# Values estimated by a neural network (not simulated directly)

ML-r²SCAN run on Mo4GaC2S (space group P-6m2) finished: Debye temperature θD = 508 K
ML-r²SCAN run on intermetallic SrCo2Ga3 (space group Cmcm) finished: Debye temperature θD = 342 K
ML-r²SCAN+rVV10 run on NbSBr2Cl (space group Cm) finished: Debye temperature θD = 176 K
ML-r²SCAN run on LaSc3Ir (space group Cm) finished: Debye temperature θD = 226 K
ML-r²SCAN run on intermetallic PtZn3 (space group C2/c) finished: Debye temperature θD = 284 K
ML-r²SCAN+rVV10 run on MnMo7S16 (space group Amm2) finished: Debye temperature θD = 346 K
ML-r²SCAN run on intermetallic Y3NiAu (space group C2/m) finished: Debye temperature θD = 193 K
ML-r²SCAN+rVV10 run on Ag2FeGeTe4 (space group I-42m) finished: Debye temperature θD = 169 K
ML-r²SCAN run on MnAu2Ni8 (space group Immm) finished: Debye temperature θD = 363 K
ML-r²SCAN+U run on BaSr3CeFe3O9 (space group P1) finished: Debye temperature θD = 403 K
ML-r²SCAN run on intermetallic PdAu17In36 (space group P4/mmm) finished: Debye temperature θD = 171 K
ML-r²SCAN run on Ce3Sn2As6Ru4 (space group Pm) finished: Debye temperature θD = 320 K
ML-r²SCAN run on TbZr5SiSn3B4 (space group Cm) finished: Debye temperature θD = 440 K
ML-r²SCAN run on La4ScCuSi5Ni2 (space group I-4m2) finished: Debye temperature θD = 348 K
ML-r²SCAN run on Zn5Fe3Si16Pt14 (space group F-43m) finished: Debye temperature θD = 307 K
ML-r²SCAN+U run on Ge3As4(VO4)6 (space group P-1) finished: Debye temperature θD = 458 K
ML-r²SCAN run on LiYS2 (space group R-3m) finished: Debye temperature θD = 373 K
ML-r²SCAN run on intermetallic InPd2Bi (space group Fm-3m) finished: Debye temperature θD = 172 K
ML-r²SCAN run on Mn12Cr3Ga2Hg6Ru (space group P1) finished: Debye temperature θD = 238 K
ML-r²SCAN run on gadolinium holmium sulfide GdHo3S6 (space group P21/m) finished: Debye temperature θD = 292 K
ML-r²SCAN run on DyTa4Hg5 (space group Cmmm) finished: Debye temperature θD = 192 K
ML-r²SCAN+rVV10 run on zirconium lead sulfide Zr9PbS14 (space group P63/mmc) finished: Debye temperature θD = 332 K
ML-r²SCAN+U run on BaFeAs4O12 (space group C2/c) finished: Debye temperature θD = 354 K
ML-r²SCAN+rVV10 run on yttrium telluride Y5Te7 (space group C2/m) finished: Debye temperature θD = 222 K